# Predictions of a model fitted to DFT (not first-principles results)

| Formula | Space group | Functional | Result |
|---|---|---|---|
| Sr₂Ag₃Bi₄ | I4/mmm | ML-r2SCAN+rVV10 | imaginary part of the dielectric function at 633 nm 11.1 |
| AgGePS | R3m | ML-r²SCAN | modulus of elasticity 67 GPa |
| K₂Mg₃F₈ | C2/m | ML-r2SCAN shifted to the HSE06 gap | ideal solar cell efficiency η (thickness L = 0.5 μm, direct absorption) 0.0 % |
| Mg₂SSe | P3m1 | ML-r2SCAN+rVV10 | phonon contribution to the Helmholtz free energy (T = 600 K) -120 meV per atom |